Rough figures, taken from calculations and perturbed at random

When mobile interstitial Sn, q = +4 in Ga2O3 (C2/m) (β-phase) is calculated with approximate r2SCAN (remark: r2SCAN's barrier changed by +0.36 eV from the smaller supercell to the larger, so it may not be converged in the cell's size; In r2SCAN a form with the displaced host atom further from the guest, or the host further rearranged, lies up to 0.5 eV below the lowest compact form), the migration barrier (along [0 0 1]) is 0.85 eV.